Estimated by a model fitted to DFT

Calculations on Pb(111) bonded to MoO3(100) with surrogate r2SCAN+rVV10 (remark: this method failed a lab check: a work of adhesion's change between two substrates) yield a work of separation of 0.67 J/m².
With surrogate r2SCAN+rVV10, we obtain for P6/mmm ScB2(11-20)/I4/mmm Y2BiO2(001) a work of separation of 2.24 J/m².
With surrogate r2SCAN+rVV10, we obtain for R-3m KNdS2(10-14)/F-43m ZnTe(110) a work of separation of 0.37 J/m².
Calculations on Pnnm PtGe2(101)/R-3m AgScO2(01-12) with surrogate r2SCAN+rVV10 (remark: this method failed a lab check: work of separation) yield a work of separation of 1.13 J/m².
With surrogate r2SCAN+rVV10, we obtain for Pm-3m YAg(100) on Pm-3n V3Sb(100) a work of separation of 3.22 J/m².
With surrogate r2SCAN+rVV10, we obtain for CuZn(110) bonded to Al-terminated Nb2AlC(0001) (remark: this method has passed no lab check, and failed one on pairs that react) a work of separation of 2.92 J/m².
Calculations on Cmcm HfGe2(021)/P4/nmm ZrS(001) with surrogate r2SCAN+rVV10 yield a work of separation of 0.75 J/m².
With surrogate r2SCAN+rVV10, we obtain for Fm-3m Cu(100)/Pm-3m YbIn(111) a work of separation of 2.54 J/m².
Calculations on P6/mmm ThNi2(0001)/P6_3/mmc NbSe2(0001) with surrogate r2SCAN+rVV10 yield a work of separation of 2.44 J/m².
With surrogate r2SCAN+rVV10, we obtain for R-3m Pt2Te3(0001) on Fm-3m ThSe(100) a work of separation of 0.99 J/m².
With surrogate r2SCAN+rVV10, we obtain for P6_3/mmc Ti2AlC(0001)/P2_1/c Co2Al9(001) a work of separation of 4.01 J/m².
Calculations on Fm-3m Xe(110)/R-3m KLuS2(10-14) with surrogate r2SCAN+rVV10 yield a work of separation of 0.15 J/m².
Calculations on Pm-3m MgAg(111)/P6_3/mmc Re(10-10) with surrogate r2SCAN+rVV10 yield a work of separation of 2.93 J/m².
Calculations on Pm-3m Sr3SnO(110)/P4/nmm SnO(001) with surrogate r2SCAN+rVV10 (remark: this method failed a lab check: work of separation) yield a work of separation of 0.49 J/m².
Calculations on Pm-3m PrB6(111)/P6/mmm YB2(11-20) with surrogate r2SCAN+rVV10 yield a work of separation of 2.4 J/m².
Calculations on P6_3/mmc Ti2AlN(0001)/I-42d AgInTe2(110) with surrogate r2SCAN+rVV10 (remark: this method failed a lab check: work of separation) yield a work of separation of 2.51 J/m².
Calculations on Pnma PbBi2S4(001) on I-42d CuInSe2(110) with surrogate r2SCAN+rVV10 yield a work of separation of 0.45 J/m².
With surrogate r2SCAN+rVV10, we obtain for Im-3m V(110)/I4/mmm Gd2BiO2(001) a work of separation of 2.97 J/m².
Calculations on P-6m2 WC(10-11) on P6/mmm AlB2(10-11) with surrogate r2SCAN+rVV10 yield a work of separation of 3.62 J/m².
With surrogate r2SCAN+rVV10, we obtain for Fm-3m Th(100) on P-6m2 MoC(10-10) a work of separation of 3.93 J/m².
With surrogate r2SCAN+rVV10, we obtain for Fm-3m Ir(111) on Pbam Y4C5(100) a work of separation of 2.91 J/m².
Calculations on P-4m2 AlGaAs2(100) [zincblende (110)]/Pnma LaFeO3(100) with surrogate r2SCAN+rVV10 yield a work of separation of 2.03 J/m².
With surrogate r2SCAN+rVV10, we obtain for Fm-3m NbC(100)/P6_3/mmc Hf2S(10-10) a work of separation of 2.14 J/m².
With surrogate r2SCAN+rVV10, we obtain for C2/m Pt3Si(10-1) on R-3c LaAlO3(11-20) (remark: this method failed a lab check: work of separation) a work of separation of 1.95 J/m².